Formula	Symmetry	System	Method	Close anti-site pair energy [eV]
MgFe4O7	C2/c	Mg and Fe on each other's sites, charge: 0	ML-r2SCAN meta-GGA	0.8
GaInLa	C2	La and Ga on each other's sites, charge: 0	ML-r2SCAN meta-GGA	3.0
Ga7Ge2	Amm2	Ga and Ge on each other's sites, charge: 0	ML-r2SCAN meta-GGA	0.0
GaMg	I41/a	Ga and Mg on each other's sites, charge: 0	ML-r2SCAN meta-GGA	0.8
B6Fe21P2	Fm-3m	P and Fe on each other's sites, charge: 0	ML-r2SCAN meta-GGA	1.7
As2Ga2K2O	C2/m	K and Ga on each other's sites, charge: 0	ML-r2SCAN meta-GGA	3.4
LaMoN3	R-3	La and Mo on each other's sites, charge: 0	ML-r2SCAN meta-GGA	3.4
GaMg2Pt2Rh5	P4/mbm	Ga and Mg on each other's sites, charge: 0	ML-r2SCAN meta-GGA	0.8
AlCuSn2	Cmmm	Sn and Al on each other's sites, charge: 0	ML-r2SCAN meta-GGA	0.3
Ir12Mn3Rh	P4/mmm	Mn and Ir on each other's sites, charge: 0	ML-r2SCAN meta-GGA	0.0
Ag2HgS4Si	I-42m	Ag and Hg on each other's sites, charge: 0	ML-r²SCAN+rVV10	0.2
O8Si3Sn	Immm	Si and Sn on each other's sites, charge: 0	ML-r2SCAN meta-GGA	-0.2
O3TiZn	R-3	Zn and Ti on each other's sites, charge: 0	ML-r2SCAN meta-GGA	1.1
As12GaPSc8	C2/m	As and Sc on each other's sites, charge: 0	ML-r²SCAN+rVV10	2.9
TcTi2W	Fm-3m	W and Ti on each other's sites, charge: 0	ML-r2SCAN meta-GGA	-0.1
In3AlAs4	P-43m	Al and In on each other's sites, charge: 0	ML-r²SCAN+rVV10	-0.1